Machine-learning estimates for materials that may not exist.

[an ML model of a dielectric-dependent hybrid+SOC] PbSnO3/Sr0.5Pb0.5TiO3 on Y0.5Bi0.5ScO3(001) (remark: this method failed a lab check): conduction band step from PbSnO3 to Sr0.5Pb0.5TiO3 = -0.11 eV
[ML-r²SCAN+rVV10] NaLa3SiS7 (space group P6_3, no. 173): α_V/3 at 300 K = 11.2 ×10⁻⁶ K⁻¹